Neural-network predictions (not calculations).

According to ML-r2SCAN meta-GGA, ZrRuSi on 4H-SiC(0001) has an interface energy of 1.8 J/m².
At the ML-r2SCAN meta-GGA level, the interface between ZrC and CdZnTe$_2$ (001) shows an interface energy of 0.6 J/m².